Neural-network predictions for materials that may not exist (not calculations)

[ML-HSE06] InAlSb2 (space group P-4m2), interstitial Sb (remark: further charges may be stable): transition level above valence band (0/-1) = 0.77 eV
[ML-r2SCAN] tetragonal K2Ba4CuAu2F20 (space group I4/mmm, tetragonal): hole mass = 21.0 m_e